Surrogate-model predictions

Sn at a site normally held by Ge in the first coordination shell of Cr substituting for Si in zinc-blende SiGe (an ordered alloy) was studied in surrogate HSE06, where its binding energy in the neutral charge state equals 0.19 eV.